Q: What does ML-r²SCAN give for Ca2CdAs2 (Cmc2_1)?
A: The modulus of elasticity is 73 GPa.

Q: What does ML-r²SCAN give for Sn3H2 (P-3m1)?
A: The modulus of elasticity is 35 GPa.

Q: What does ML-r²SCAN+rVV10 give for CdSn11Te2As2Se8 (P1)?
A: The modulus of elasticity is 41 GPa.

Q: What does ML-r²SCAN give for CrCo6Ga5 (Cmmm)?
A: The modulus of elasticity is 235 GPa.